Estimates, from a fitted model

Columns: ML-estimated heat of formation [eV/atom]; ML-estimated volume per atom [Å³ per atom]
InGa<sub>4</sub>Se<sub>3</sub>: -0.55 24.2
Zr<sub>2</sub>As: -1.06 19.62
Sn<sub>3</sub>CdLu<sub>2</sub>O<sub>10</sub>: -2.50 12.34
HfWO5: -2.86 13.88
Pb<sub>6</sub>Ag<sub>3</sub>CeRb<sub>3</sub>Br<sub>21</sub>: -1.21 32.0
ErNaCs<sub>2</sub>Br<sub>6</sub>: -2.17 35.7
Sn<sub>6</sub>Cd<sub>3</sub>Ca<sub>2</sub>O<sub>17</sub>: -2.06 12.51
SbBi: -0.03 33.1
GaCe: -0.65 26.1
Rb<sub>2</sub>SiCl<sub>6</sub> (No. 12): -1.86 27.3
Li2PdO3: -1.44 9.02
LiSe: -1.04 19.82
P<sub>3</sub>Sb<sub>5</sub>: -0.02 25.4
TiSe<sub>1.6</sub>S<sub>0.4</sub>: -1.27 21.2
GdNaH<sub>4</sub>: -0.52 11.91
Ni0.98Pd0.02P: -0.49 12.61
NiF3: -1.85 11.01
Ag<sub>2</sub>O<sub>5</sub>: 0.12 12.64
WCO<sub>5</sub>: -1.82 13.13
LaAl0.53Ni4.47: -0.34 14.63
NbAl<sub>0.97</sub>Cu<sub>1.03</sub>: -0.32 14.78
CrMn<sub>2</sub>N<sub>5</sub>: -0.18 11.35
SiNF: -2.20 11.81
ErF4Na: -4.00 12.63